* Sm2Te4O11 (C2/c): ML-DFT-r2SCAN hole mass 2.52 m_e
* 2L-Hf3SI7: ML-r²SCAN+rVV10 (remark: this method failed a lab check) work of separation 0.239 J/m²
* SrLaHo2Co3Si8 (Cmcm): ML-DFT-r2SCAN plasma frequency 3.02 eV
* amorphous Sb26Se74: ML-r²SCAN+D3 (remark: a learned potential made the glass) predicted gap without tail states 0.97 eV
* HfVBiPbO8 (Cmcm), vanadium on the Bi site: ML-r²SCAN with HSE06 band edges (remark: further charges may be stable) transition level above valence band (+1/0) 1.83 eV
* glassy 58.8ZrO2–38.1TiO2–3.1Nb2O5 (mol%): ML-r²SCAN with HSE06's shift (remark: a learned potential made the glass; this method failed a lab check) predicted Tauc gap 4.27 eV
* Al alloyed with Cl (T = 700 K): ML-DFT-r2SCAN free energy of segregation to grain boundaries -1.40 eV
* InGaSiSb4 (I4mm), Si and Sb on each other's sites, charge: 0: ML-DFT-r2SCAN energy to exchange two nearby atoms 0.47 eV